According to ML-vdW-DF-cx, Co3BC2 (P1) has a ΔE_f of -0.02 eV atom⁻¹.
According to ML-r²SCAN, Ru2Mg2Zr3As4 (Pm) has a ΔE_f of -0.83 eV atom⁻¹.
According to ML-r²SCAN, Pd12In2Zn5ScMg4 (P-3m1) has a ΔE_f of -0.65 eV atom⁻¹.
According to ML-HSE06, BaCd15O16 (Im-3m) has a ΔE_f of -1.09 eV atom⁻¹.
At the ML-r²SCAN level, CuIr4 (P-3m1) shows a ΔE_f of 0.05 eV atom⁻¹.
According to ML-r²SCAN, Tl4Si3 (I-43d) has a ΔE_f of 0.26 eV atom⁻¹.
According to ML-r²SCAN+rVV10, RuGa2OS2 (I4/mmm) has a ΔE_f of -0.74 eV atom⁻¹.
According to ML-r²SCAN, Co2Ir5Ru5 (C2/m) has a ΔE_f of 0.03 eV atom⁻¹.
According to ML-r²SCAN, Hg2CuPd5Y (P6/mmm) has a ΔE_f of -0.42 eV atom⁻¹.
According to ML-optB86b-vdW, TiSb12O20 (I23) has a ΔE_f of -1.49 eV atom⁻¹.
At the ML-r²SCAN+rVV10 level, InSc6Te5 (C2/m) shows a ΔE_f of -1.19 eV atom⁻¹.
At the ML-r²SCAN level, SnTlTa12Si4C6 (P-6) shows a ΔE_f of -0.47 eV atom⁻¹.